a-Ge0.55S0.31Sb0.1Se0.04 by ML-r²SCAN+D3 (remark: a learned potential made the glass) => energy of formation (E_form) -0.1 eV atom⁻¹
Fr6AlSb3 (No. 11) by ML-DFT-HSE06 => predicted energy band gap 0.8 eV
interface between Na(110) and β-gallia-structured Ga2O3(010) by ML-r²SCAN+rVV10 (remark: this method failed a lab check) => work of interfacial separation per unit area 1.6 J m⁻²
TlInF6 (No. 59), 300 K by ML-DFT-r2SCAN => isotopically pure κ_ph 2.3 W/(m K)
K3Rb2LiBr6 (P-3m1) by ML-r²SCAN+rVV10 => CBM effective mass 0.4 mₑ
Zn-doped hcp-Co at 650 K by ML-DFT-r2SCAN => Gibbs free energy of grain boundary segregation -0.1 eV
LaSn3 deposited on AlGaSb2(110) by ML-DFT-r2SCAN => specific interfacial energy 0.2 J m⁻²
NiSi2(110)/1L h-BN contact by ML-r²SCAN+rVV10 => unrelaxed interfacial cleavage energy 0.3 J m⁻²
FeMo3S4 (No. 2), temperature: 300 by ML-DFT-r2SCAN => lattice contribution to the thermal conductivity at 300 K (directional average, single isotope per element, r2SCAN + BTE) 1.7 W/(m K)
La7Ga16Pb (No. 191) by ML-DFT-r2SCAN => modulus of elasticity in shear 49 GPa
amorphous Si17Ge12Se42S29 by ML-r²SCAN+D3 (remark: a learned potential made the glass) => energy of formation (E_form) -0.3 eV atom⁻¹
film of TiTl on a-ZrO2, with 2 O/nm² at the interface by ML-DFT-r2SCAN (remark: a learned potential made the glass; this method failed a lab check) => effective metal work function 3.7 eV